Estimates for ideal, clean interfaces

formula; method; remark; interfacial work of separation [J/m²]
indium(101) on a CsCuO(110) substrate; surrogate r²SCAN+rVV10; this method failed a lab check: work of separation; 0.34